These calculated values have been blurred a little, so none is exact

{"formula": "monoclinic HfO2", "case": "Ba at a site normally held by Hf as a nearest neighbour of the W-on-Hf substitution", "xc": "approximate HSE06", "remark": "the host may rearrange around Ba_Hf–W_Hf(+2)", "position of the +2/+1 level above the VBM [eV]": 0.48}